Exercise 4. Use the fact that the ML-estimated photoelectric threshold of IrI₃ is 5.89 eV.
Exercise 4. Use the fact that the ML-estimated photoelectric threshold of Zn₁.₂₉Sn₀.₇₁N₂ (P6₃mc, no. 186) is 5.36 eV.